1. orthorhombic YGaO$_3$ (Pnma, #62), N replacing O: ML-r2SCAN with HSE06 band edges (remark: further charges may be stable) (0/-1) level relative to the valence band maximum 2.34 eV
2. hexagonal Ca$_6$Cr$_2$N$_6$H (P6$_3$/mmc, #194), vacancy on the Ca sublattice: ML-DFT-HSE06 (remark: further charges may be stable) (0/-1) level relative to the valence band maximum 0.37 eV
3. SiP4Se8 (F-43m), B on Si's site: ML-DFT-HSE06 (remark: further charges may be stable) (0/-1) level relative to the valence band maximum 0.12 eV
4. rhombohedral Ca$_3$Y$_2$Bi$_6$Te$_{15}$ (R$\bar{3}$m, #166), N replacing Te: ML-r2SCAN+rVV10 with HSE06 band edges (remark: further charges may be stable) (0/-1) level relative to the valence band maximum 0.00 eV
5. cubic AlP (F$\bar{4}$3m, #216), O replacing P: ML-r2SCAN with HSE06 band edges (remark: further charges may be stable) (0/-1) level relative to the valence band maximum 2.03 eV
6. tetragonal LaAgSbF (P4/nmm, #129), Co replacing Sb: ML-r2SCAN with HSE06 band edges (remark: further charges may be stable) (0/-1) level relative to the valence band maximum 0.19 eV
7. GaAl4Sb5 (Imm2), Hf on Ga's site: ML-DD-RSH-CAM (remark: further charges may be stable) (0/-1) level relative to the valence band maximum 1.40 eV
8. rhombohedral Mg$_3$GeN$_3$ (R$\bar{3}$, #148), Ge interstitial: ML-r2SCAN with HSE06 band edges (remark: further charges may be stable) (0/-1) level relative to the valence band maximum 1.93 eV
9. monoclinic Gd(SO$_4$)F (P2$_1$/c, #14), vacancy on the F sublattice: ML-r2SCAN with HSE06 band edges (remark: further charges may be stable) (0/-1) level relative to the valence band maximum 6.34 eV
10. HfSnSi2O7 (C2), Tm on Hf's site: ML-r2SCAN with HSE06 band edges (remark: further charges may be stable; 4f levels left out) (0/-1) level relative to the valence band maximum 1.03 eV
11. MgAs2 (I4122), Si on As's site: ML-DFT-HSE06 (remark: further charges may be stable) (0/-1) level relative to the valence band maximum 0.62 eV
12. triclinic Sr$_5$Al$_2$B$_4$O$_{14}$ (P1, #1), antisite Sr on the Al sublattice: ML-r2SCAN with HSE06 band edges (remark: further charges may be stable) (0/-1) level relative to the valence band maximum 1.78 eV
13. Sc2O3 (Ia-3), Ag on Sc's site: ML-PBE0 (remark: further charges may be stable) (0/-1) level relative to the valence band maximum 1.93 eV
14. tetragonal MgP$_2$ (P4$_3$2$_1$2, #96), O replacing P: ML-r2SCAN with HSE06 band edges (remark: further charges may be stable) (0/-1) level relative to the valence band maximum 1.32 eV
15. rhombohedral AlTe (R$\bar{3}$m, #166), P replacing Te: ML-r2SCAN+rVV10 with HSE06 band edges (remark: further charges may be stable) (0/-1) level relative to the valence band maximum 0.09 eV
16. trigonal Sr$_2$CaO$_3$ (P$\bar{3}$m1, #164), In replacing Ca: ML-DD-RSH-CAM (remark: further charges may be stable) (0/-1) level relative to the valence band maximum 5.45 eV
17. hexagonal MoTe$_2$ (P6$_3$/mmc, #194), N replacing Te: ML-DFT-HSE06 (remark: further charges may be stable) (0/-1) level relative to the valence band maximum 0.48 eV
18. BaLaO2Cl (P4mm), La vacancy: ML-r2SCAN+rVV10 with HSE06 band edges (remark: further charges may be stable) (0/-1) level relative to the valence band maximum 1.36 eV
19. orthorhombic SrSi$_2$P$_6$ (Cmc2$_1$, #36), C replacing P: ML-r2SCAN with HSE06 band edges (remark: further charges may be stable) (0/-1) level relative to the valence band maximum 0.48 eV
20. tetragonal SiS$_2$ (I$\bar{4}$2d, #122), F replacing S: ML-r2SCAN with HSE06 band edges (remark: further charges may be stable) (0/-1) level relative to the valence band maximum 2.92 eV
21. monoclinic Cu$_{10}$Si$_5$Sn$_3$Hg$_5$Ge$_2$Te$_{15}$ (P2$_1$, #4), Ni replacing Hg: ML-r2SCAN+rVV10 with HSE06 band edges (remark: further charges may be stable) (0/-1) level relative to the valence band maximum 0.28 eV
22. trigonal LaGaWO$_6$ (P$\bar{3}$1c, #163), Zn replacing La: ML-DFT-r2SCAN (remark: further charges may be stable) (0/-1) level relative to the valence band maximum 1.01 eV
23. Ta4Co5As5 (I-4), Ge on As's site: ML-r2SCAN with HSE06 band edges (remark: further charges may be stable) (0/-1) level relative to the valence band maximum 0.97 eV
24. monoclinic Ba$_2$Y$_2$O$_5$ (C2/m, #12), Cd replacing Y: ML-r2SCAN with HSE06 band edges (remark: further charges may be stable) (0/-1) level relative to the valence band maximum 1.18 eV